Values estimated by a neural network for possibly hypothetical materials (not first-principles results)

crystal	symmetry	system	theory	remark	result
Sc2(SeO3)2(SeO4)	P21/c	C on O's site	ML-r²SCAN with HSE06 band edges	further charges may be stable	transition level above valence band (+1/0) 2.89 eV
amorphous Al–Si–O–N (21.7 at.% Al, 20.1 at.% Si, 29.1 at.% O and 29.1 at.% N)	-	-	ML-r²SCAN+rVV10	a learned potential made the glass	Young's modulus 185 GPa
3C-Ag (110)/sillenite-type Bi12GeO20 (110)	-	-	ML-r²SCAN+rVV10 with HSE06 band edges	this method failed a lab check	electron barrier 0.92 eV
ordered Mg0.25Hg0.75S	P-43m	interstitial S	ML-r²SCAN+rVV10 with HSE06 band edges	further charges may be stable	transition level above valence band (+1/0) 0.67 eV
Ga2S5	P21/c	(010) surface plane	ML-r2SCAN	-	ionization potential 6.10 eV
Mn3Cr3Sn2O16	P1	-	ML-HSE06	-	predicted band gap 2.04 eV
Sc2CdN	Pmmn	-	ML-r²SCAN, quasi-harmonic to first order	-	mean linear thermal expansion at 300 K by r2SCAN 10.7 10⁻⁶/K
HfSi2 on CdTe(110)	-	-	ML-r2SCAN	-	interface energy 0.65 J/m²
YAuF6	P4212	Au-site Zr	ML-HSE06	further charges may be stable	transition level above valence band (+1/0) 3.13 eV
amorphous Sc–Hf–Al–O (21.3 at.% Sc, 9.9 at.% Hf, 6.8 at.% Al and 62 at.% O)	-	-	ML-r²SCAN+rVV10	a learned potential made the glass	density 5.46 g/cm³
Pr2P3H3O9	P21	at 300 K	ML-r2SCAN	-	isotopically pure lattice thermal conductivity 1.55 W/(m K)
SnO2	P42/mnm	Sn-site W	ML-r²SCAN with HSE06 band edges	further charges may be stable	transition level above valence band (0/-1) 3.42 eV
LaCu3	R-3m	-	ML-r2SCAN	-	shear modulus 26.0 GPa
ordered KVSe1.5S1.5	Cccm	interstitial vanadium	ML-r²SCAN with HSE06 band edges	further charges may be stable	transition level above valence band (+1/0) 0.95 eV
Co2RhPd	P4/mmm	-	ML-r2SCAN	without LO-TO splitting	highest zone-center phonon 251 cm-1
monolayer PtSe2 on Sc(0001)	-	-	ML-r²SCAN+rVV10	-	unrelaxed work of separation 3.81 J/m²